Calculated results with some random noise added

crystal; space group; system; method; result
bixbyite indium oxide; Ia-3, cubic; Ga-C pair (Ga_In–C_O); approximate HSE06; E_CBM - E(4+/3+) 0.46 eV
cubic Y2O3; Ia-3; Y vacancy; approximate HSE06; E_CBM - E(0/3-) 3.9 eV